Estimated by a model fitted to DFT

P4/mmm FeNi(101) on Pm-3n W(110) by ML-estimated r2SCAN+rVV10 → work of separation 4.57 J/m²
MgSb2O6 (100) on BaMg2Sb2 (10-11) by ML-estimated r2SCAN+rVV10 → work of separation 0.96 J/m²
Li2PdO2 (001) on Sr2GeSe4 (010) by ML-estimated r2SCAN+rVV10 → work of separation 0.53 J/m²
Pd7Se2 (10-1) on Ca2Ta2O7 (100) by ML-estimated r2SCAN+rVV10 (remark: this method failed a lab check: work of separation) → work of separation 1.05 J/m²
LaPO4 (001) (monazite type) with a Ba (110) overlayer by ML-estimated r2SCAN+rVV10 (remark: this method failed a lab check: a work of adhesion's change between two substrates) → work of separation 0.84 J/m²
La2SiO5 (−101) (X1 oxyorthosilicate type) with an Ag (001) overlayer by ML-estimated r2SCAN+rVV10 (remark: this method failed a lab check: a work of adhesion's change between two substrates) → work of separation 0.71 J/m²
Mg (0001) on Si (100) by ML-estimated r2SCAN+rVV10 (remark: this method failed a lab check: work of separation) → work of separation 1.86 J/m²
P63/mmc Mg(10-10) on Fm-3m HfN(100) by ML-estimated r2SCAN+rVV10 → work of separation 1.52 J/m²
YbIn (100) on Mo (100) by ML-estimated r2SCAN+rVV10 → work of separation 3.42 J/m²
Nb4O5 (100) on SrTe (100) by ML-estimated r2SCAN+rVV10 (remark: this method failed a lab check: work of separation) → work of separation 1.14 J/m²
Ta2N (0001) on CdBr2 (0001) [4H polytype] by ML-estimated r2SCAN+rVV10 (remark: this method failed a lab check: work of separation) → work of separation 0.89 J/m²
La4Ti3O12 (10-14) on AlInN2 (100) [wurtzite (11-20)] by ML-estimated r2SCAN+rVV10 → work of separation 2.15 J/m²